# Machine-learning estimates

When Mo vacancy in Zr2Mo6Se4S9O3 (P3m1) is calculated with ML-HSE06 hybrid DFT (remark: further charges may be stable), the (0/−1) level relative to the valence band maximum is 0.68 eV.
When a Li_Hg center in Hg2Be2GeSe5S (I-42d, No. 122) is calculated with ML-r2SCAN+rVV10 with HSE06 band edges (remark: further charges may be stable), the (0/−1) level relative to the valence band maximum is 0.11 eV.
When a Br_O center in nickel dioxide (P-3m1, No. 164) is calculated with ML-r2SCAN+rVV10 with HSE06 band edges (remark: further charges may be stable), the (0/−1) level relative to the valence band maximum is 2.11 eV.
When a Va_S center in Cd8Zn4Te3S9 (P-1, No. 2) is calculated with ML-r2SCAN with HSE06 band edges (remark: further charges may be stable), the (0/−1) level relative to the valence band maximum is 1.81 eV.
We ran ML-r2SCAN with HSE06 band edges on Cs vacancy in Cs2Ge3Si3 (R-3) (remark: further charges may be stable) and found that its (0/−1) level relative to the valence band maximum is 0.10 eV.
We ran ML-HSE06 hybrid DFT on K on Ba's site in BaSi2O5 (Pnma) (remark: further charges may be stable) and found that its (0/−1) level relative to the valence band maximum is 0.83 eV.
When a Va_Cd center in PaCd2Na3S6 (C2/m, No. 12) is calculated with ML-HSE06 hybrid DFT (remark: further charges may be stable), the (0/−1) level relative to the valence band maximum is 0.66 eV.
We ran ML-r2SCAN with HSE06 band edges on Rh on Al's site in LiAlSeTe (Cc) (remark: further charges may be stable) and found that its (0/−1) level relative to the valence band maximum is 1.63 eV.
When a Cs_Te center in GaCsTe2 (P6_3mc, No. 186) is calculated with ML-HSE06 hybrid DFT (remark: further charges may be stable), the (0/−1) level relative to the valence band maximum is 1.20 eV.
When a Va_Se center in NH4LiSeO4 (Pna2_1, No. 33) is calculated with ML-r2SCAN with HSE06 band edges (remark: further charges may be stable), the (0/−1) level relative to the valence band maximum is 3.37 eV.
We ran ML-HSE06 hybrid DFT on a Cl_S center in Nb2S9 (P-1, No. 2) (remark: further charges may be stable) and found that its (0/−1) level relative to the valence band maximum is 0.56 eV.
When an Al_Pb center in PbPt2SiSe2S2 (C2, No. 5) is calculated with ML-r2SCAN with HSE06 band edges (remark: further charges may be stable), the (0/−1) level relative to the valence band maximum is 1.01 eV.
We ran ML-DD-RSH-CAM on Li on Zn's site in ZnSnSb2 (I-42d) (remark: further charges may be stable) and found that its (0/−1) level relative to the valence band maximum is 0.00 eV.
When a Mg_Se center in ZrMgSe3 (R3c, No. 161) is calculated with ML-HSE06 hybrid DFT (remark: further charges may be stable), the (0/−1) level relative to the valence band maximum is 1.90 eV.
When a N_Si center in zircon-type ZrSiO4 is calculated with ML-r2SCAN meta-GGA (remark: further charges may be stable), the (0/−1) level relative to the valence band maximum is 3.29 eV.
We ran ML-r2SCAN+rVV10 with HSE06 band edges on a Re_Ga center in GaMg2NaTe4 (I-42m, No. 121) (remark: further charges may be stable) and found that its (0/−1) level relative to the valence band maximum is 2.08 eV.
When a Ge_Si center in shirokshinite (Mg2NaKSi4O10F2) is calculated with ML-r2SCAN with HSE06 band edges (remark: further charges may be stable), the (0/−1) level relative to the valence band maximum is 6.04 eV.
When a Cr_Ti center in Ti2Tb2O5S2 (I4/mmm, No. 139) is calculated with ML-HSE06 hybrid DFT (remark: further charges may be stable; 4f levels left out), the (0/−1) level relative to the valence band maximum is 0.56 eV.
When a H_i center in lead titanate (P4mm, No. 99) is calculated with ML-DD-RSH-CAM (remark: further charges may be stable), the (0/−1) level relative to the valence band maximum is 3.43 eV.
When a C_Sb center in Al2SrSb2O7 (R32, No. 155) is calculated with ML-r2SCAN with HSE06 band edges (remark: further charges may be stable), the (0/−1) level relative to the valence band maximum is 2.44 eV.
We ran ML-r2SCAN+rVV10 with HSE06 band edges on a N_O center in Sr3SiO (Pnma, No. 62) (remark: further charges may be stable) and found that its (0/−1) level relative to the valence band maximum is 0.01 eV.
We ran ML-r2SCAN with HSE06 band edges on Al on Ti's site in CaTi2O5 (Pbam) (remark: further charges may be stable) and found that its (0/−1) level relative to the valence band maximum is 1.05 eV.
When a Si_Ge center in SnGeO4 (I4_1md, No. 109) is calculated with ML-r2SCAN with HSE06 band edges (remark: further charges may be stable), the (0/−1) level relative to the valence band maximum is 3.66 eV.
When a F_O center in lithium peroxide (C2/m, No. 12) is calculated with ML-DD-RSH-CAM (remark: further charges may be stable), the (0/−1) level relative to the valence band maximum is 4.17 eV.
We ran ML-HSE06 hybrid DFT on a Va_Ba center in AmCuBa2O6 (I4/mmm, No. 139) (remark: further charges may be stable) and found that its (0/−1) level relative to the valence band maximum is 0.37 eV.
We ran ML-HSE06 hybrid DFT on a N_O center in barium magnesium disilicate (C2/c, No. 15) (remark: further charges may be stable) and found that its (0/−1) level relative to the valence band maximum is 2.33 eV.
When Co vacancy in CoPSe (P213) is calculated with ML-HSE06 hybrid DFT (remark: further charges may be stable), the (0/−1) level relative to the valence band maximum is 0.92 eV.
When an As_S center in ZrNaKS3 (C2/c, No. 15) is calculated with ML-r2SCAN+rVV10 with HSE06 band edges (remark: further charges may be stable), the (0/−1) level relative to the valence band maximum is 1.32 eV.
We ran ML-HSE06 hybrid DFT on a Cl_O center in ZnLaPO (P4/nmm, No. 129) (remark: further charges may be stable) and found that its (0/−1) level relative to the valence band maximum is 1.81 eV.
When a P_S center in arsenic trisulfide (P2_1/c, No. 14) is calculated with ML-HSE06 hybrid DFT (remark: further charges may be stable), the (0/−1) level relative to the valence band maximum is 1.33 eV.
We ran ML-HSE06 hybrid DFT on an O_i center in CdNp3Rb3KO12 (P2_1/m, No. 11) (remark: further charges may be stable) and found that its (0/−1) level relative to the valence band maximum is 1.82 eV.
When a Ge_P center in cadmium tin phosphide (I-42d, No. 122) is calculated with ML-r2SCAN with HSE06 band edges (remark: further charges may be stable), the (0/−1) level relative to the valence band maximum is 0.45 eV.